Machine-learning estimates, not calculations

Fm-3m Rb2Se(111) on R-3m Sb2Te3(0001)
functional: ML-r²SCAN+rVV10
work of separation per unit area: 0.2 J/m²